Formula, Space group, System, Method, Remark, Result
Al0.6875Ga0.3125As0.375Sb0.625/In0.5Al0.5As0.625Sb0.375 on InAs(110), -, -, ML-HSE06 with spin–orbit coupling, this method failed a lab check, conduction band discontinuity ΔEc (positive if higher in the second layer) -0.42 eV
Hf19.8La9.7Y6.5O64 glass, -, -, ML-r2SCAN with HSE06's shift, a learned potential made the glass; this method failed a lab check, estimated Tauc gap 5.47 eV
R-3m Bi2Te2S(0001) on C2/c YNbO4(22-1), -, -, ML-r2SCAN+rVV10, this method failed a lab check, work of separation 0.38 J/m²
Nb13.9B9.4Te7Li4.5O65.2 glass, -, -, ML-r2SCAN+rVV10, a learned potential made the glass, energy of formation from the elements -2.37 eV atom⁻¹
YGe/InGaAs2(001) metal-semiconductor junction, -, -, ML-r2SCAN, -, specific interfacial energy -0.53 J/m²
crystalline Mo3TaC4 on amorphous ZrO2, -, -, ML-r2SCAN, a learned potential made the glass; this method failed a lab check, effective work function (EWF) 4.14 eV
orthorhombic Tl2CeWO6, "Imma, no. 74", -, ML-HSE06, -, formation energy -2.09 eV atom⁻¹
orthorhombic MnSbS2Cl, "Pnma, no. 62", -, ML-r2SCAN, -, total (electronic + ionic) dielectric constant 28.3
orthorhombic TiNb3V8B8C4, "Cmmm, no. 65", -, ML-r2SCAN, -, estimated energy gap 0.00 eV
CsK4CuSb2, R-3m, at 300 K, ML-r2SCAN+rVV10, -, kL (no isotope scattering) 0.67 W m-1 K-1
hexagonal V2AlB6, "P6/mmm, no. 191", -, ML-r2SCAN, -, estimated energy gap 0.00 eV
Rb2HgF5, C2/c, -, ML-r2SCAN, -, total (electronic + ionic) dielectric constant 7.3
B2 TbMg(100)/cubic ZnS(110), -, -, ML-r2SCAN+rVV10, this method failed a lab check, work of separation 2.36 J/m²
trigonal Ra3CaNb2O9(10-12) surface, "P-3m1, no. 164", -, ML-r2SCAN, -, E_vac − E_VBM 5.30 eV
triclinic Sc2Si4O11, "P-1, no. 2", Sc_i center, ML-HSE06, further charges may be stable, (0/-) thermodynamic transition level above the valence band edge 6.04 eV
Si24Hf11Zn4.3O33.4N27.3 glass, -, -, ML-r2SCAN with HSE06's shift, a learned potential made the glass; this method failed a lab check, estimated Tauc gap 4.12 eV